Estimates, from a fitted model

Columns: ML-estimated energy gap [eV]; ML-estimated Debye temperature θ_D [kelvin]; ML-estimated average volume per atom [Å³ per atom]
KCBr3O6: 3.30 183 17.81
Ge1 Mg1 O4 Sr1: 5.40 451 14.15
Sn0.1Ge0.9Te: 0.62 206 27.7
In0.6As0.4Te: 0.78 176 30.4
Si0.12Pd0.88S2: 1.09 247 19.82
Li1 Mg4 O12 P3: 8.09 688 10.56
HN7Sr6Ta2: 2.11 320 17.30
Cu1 Nb2 Rb3 Te12 [P21/c, #14]: 0.67 143 34.8
WSe1.1Te0.9: 1.16 198 22.6
AgSc0.94Fe0.06O2: 3.53 366 13.59
As2 K1 Se10 Y3: 1.58 209 26.8
Se6 Sm1 Tl9: 0.72 123 29.4
Cu0.45Ag0.475Tl0.025InTe2 [I-42d, #122]: 0.89 173 31.3
Cu0.59Ag1.41ZnSnS4: 1.62 253 21.9
Sr5In4Te4S7 [Imm2]: 2.13 196 29.2
Ga1.6Sb0.4Te0.015: 0.72 226 22.9
Bi2 Cr1 O7 Pt1: 1.31 316 12.70
Ba8 Ge4 S15: 3.17 212 27.1
ZnSb0.97Sn0.03: 0.61 244 24.9
As4 Se5: 1.89 167 26.7
Al0.2Rh0.8F3: 2.76 370 11.66
Er1 In1 Sr2 Te5: 1.40 178 33.4
GeSe0.1S0.9 [Pnma, #62]: 1.55 267 20.9
SrHf0.46Ti0.54O3: 3.43 490 12.73
K2OsI6: 1.32 101 38.2
SnS1.8Mg0.2: 1.42 249 22.9
Ag2 Nb2 O17 Pm2 S4: 3.06 347 13.75
Cd2 In3 K3 O8: 3.14 358 14.65
As1 Bi1 Nd2 O6: 2.92 308 15.06
Cs3.84Rb0.16Fe2O5: 2.56 211 21.8
Y(IO3)3: 4.25 259 15.10
Cu2CdGeS0.31Se3.69: 1.33 236 22.8